Machine-learning estimates, not calculations

{"formula": "3C-SiC", "sg": "F-43m", "case": "Mg on C's site next to interstitial Ni", "xc": "ML-estimated HSE06 hybrid DFT", "binding energy Eb (Mg_C (q = -1) + Ni_i (q = 0) → (Mg_C–Ni_i) (q = -1), positive = bound) [eV]": 1.45}
{"formula": "rutile titanium dioxide", "case": "Mg-Mn pair (Mg_Ti–Mn_i)", "xc": "ML-HSE06 hybrid DFT", "binding energy Eb (Mg_Ti (q = -2) + Mn_i (q = +2) → (Mg_Ti–Mn_i) (q = 0), positive = bound) [eV]": 0.53}
{"formula": "2H-tungsten diselenide", "sg": "No. 194", "case": "Sn-vacancy pair (Sn_W–Va_W)", "xc": "ML-estimated HSE06 hybrid DFT", "binding energy Eb (neutral pair from neutral constituents, positive = bound) [eV]": 0.87}
{"formula": "cubic diamond (carbon)", "case": "Be-Be pair (Be_C–Be_C)", "xc": "ML-HSE06 hybrid DFT", "binding energy Eb (Be_C (q = 0) + Be_C (q = +1) → (Be_C–Be_C) (q = +1), positive = bound) [eV]": 4.34}
{"formula": "InGaZnO4 (IGZO)", "sg": "No. 10", "case": "Hf-Se pair (Hf_In–Se_O), ordered alloy", "xc": "ML-predicted HSE06 hybrid DFT", "binding energy Eb (neutral pair from neutral constituents, positive = bound) [eV]": -0.08}
{"formula": "diamond cubic Si", "sg": "Fd-3m", "case": "Al on Si's site next to a vacancy of Si", "xc": "ML-HSE06 hybrid DFT", "binding energy Eb (EF at midgap, positive = bound) [eV]": 1.2}
{"formula": "alpha-quartz germanium dioxide", "case": "Na-P pair (Na_Ge–P_O)", "xc": "ML-predicted HSE06 hybrid DFT", "binding energy Eb (Fermi level at the host's own trapped hole's level, positive = bound) [eV]": 7.17}
{"formula": "m-hafnium oxide", "case": "La-N pair (La_Hf–N_i)", "xc": "ML-HSE06 hybrid DFT", "binding energy Eb (La_Hf (q = -1) + N_i (q = +1) → (La_Hf–N_i) (q = 0), positive = bound) [eV]": 0.78}
{"formula": "monoclinic ZrO2", "sg": "P21/c", "case": "Mg on Zr's site next to interstitial N", "xc": "surrogate HSE06 hybrid DFT", "binding energy Eb (neutral pair from neutral constituents, positive = bound) [eV]": 3.7}
{"formula": "h-BN", "sg": "P63/mmc", "case": "O on N's site next to Y on B's site", "xc": "estimated HSE06 hybrid DFT", "binding energy Eb (neutral pair from neutral constituents, positive = bound) [eV]": 3.02}
{"formula": "bixbyite In2O3", "sg": "Ia-3", "case": "Sr on In's site next to W on In's site", "xc": "ML-estimated HSE06 hybrid DFT", "binding energy Eb (Sr_In (q = -1) + W_In (q = +3) → (Sr_In–W_In) (q = +2), positive = bound) [eV]": 1.32}
{"formula": "alpha-alumina", "sg": "No. 167", "case": "Hf-I pair (Hf_Al–I_O)", "xc": "ML-estimated HSE06 hybrid DFT", "binding energy Eb (EF at the VBM, positive = bound) [eV]": -0.73}